{"compound": "orthorhombic AlZn3Mn12Se16 (110)", "space_group": "Cmce, orthorhombic", "method": "ML-r2SCAN meta-GGA", "E_surf [J/m2]": 0.45}
{"compound": "orthorhombic CaBaNI", "space_group": "Pnnm, orthorhombic", "system": "Mg_I center", "method": "ML-HSE06 hybrid DFT", "remark": "further charges may be stable", "acceptor ionization energy (0/-1) [eV]": 1.71}
{"compound": "Cr(110)/rutile-type GeO2(101) interface", "method": "ML-r²SCAN+rVV10", "remark": "this method failed a lab check", "W_sep [J/m2]": 3.24}
{"compound": "orthorhombic BiReO5", "space_group": "P212121, orthorhombic", "method": "ML-r2SCAN meta-GGA", "bulk modulus B_0 [GPa]": 18.9}
{"compound": "orthorhombic PtRh5Ti2", "space_group": "Pbam, orthorhombic", "method": "ML-r2SCAN meta-GGA", "plasma energy [eV]": 5.06}
{"compound": "monoclinic Ga2HgSe3", "space_group": "P21/m, monoclinic", "system": "Zn_Ga center, under the most favorable growth conditions for the defect", "method": "ML-r²SCAN with HSE06 band edges", "remark": "further charges may be stable", "formation energy with the Fermi level at midgap [eV]": 0.29}
{"compound": "Nb(110) on La-ended La2SiO5(010) (X1 oxyorthosilicate structure)", "method": "ML-r²SCAN+rVV10", "remark": "this method failed a lab check", "W_sep [J/m2]": 1.40}
{"compound": "RhSn/N-terminated diamond(100)", "method": "ML-r²SCAN with HSE06 band edges", "remark": "this method failed a lab check", "electron barrier height [eV]": 3.37}
{"compound": "trigonal Zr12CN3", "space_group": "P-3m1, trigonal", "method": "ML-r2SCAN meta-GGA", "shear modulus [GPa]": 54}
{"compound": "zinc-blende BN(110) on a Mg2Sn(110) substrate", "method": "ML-r²SCAN+rVV10 with HSE06 band edges", "valence band offset E_v(BN) − E_v(Mg2Sn) [eV]": -3.38}
{"compound": "monoclinic PdAsF5", "space_group": "C2/c, monoclinic", "method": "ML-r²SCAN+rVV10", "shear modulus [GPa]": 9.2}
{"compound": "orthorhombic Ba4As2O (010)", "space_group": "Cmce, orthorhombic", "system": "from the bulk band edges", "method": "ML-HSE06 hybrid DFT", "ionization energy [eV]": 3.35}
{"compound": "hexagonal Fe5Mn10Zr21Y3 (11-21)", "space_group": "P6/mmm, hexagonal", "method": "ML-r2SCAN meta-GGA", "E_ad of H using r²SCAN [eV]": -1.17}
{"compound": "Cu(111)/C54-type TiSi2(010) interface", "method": "ML-r²SCAN+rVV10", "remark": "this method failed a lab check", "W_sep [J/m2]": 3.07}
{"compound": "trigonal In5ScO4 (10-12)", "space_group": "P-3m1, trigonal", "method": "ML-r2SCAN meta-GGA", "E_surf [J/m2]": 0.41}
{"compound": "orthorhombic C8H6ClNO2", "space_group": "P212121, orthorhombic", "system": "B_C center, under the most favorable growth conditions for the defect", "method": "ML-r²SCAN with HSE06 band edges", "remark": "further charges may be stable", "formation energy with the Fermi level at midgap [eV]": 2.72}